Surrogate-model predictions

1. zinc-blende GaAs (F-43m), Sb on Ga's site next to a vacancy of As: ML-estimated HSE06 E_B (neutral) 2.58 eV
2. diamond cubic Si (Fd-3m), interstitial Cr next to interstitial vanadium (V, which isn't a vacancy): surrogate hybrid DFT (HSE06) complex binding energy (energy released on pairing) for neutral pair from neutral constituents 1.11 eV
3. cubic diamond (C), Cl_C-S_C complex: ML-HSE06 (remark: shallow levels aren't counted) transition level above valence band (-1/-2) 4.95 eV
4. GaP, N in interstitial configuration carrying total charge -1, zinc-blende: ML-r2SCAN migration enthalpy 1.45 eV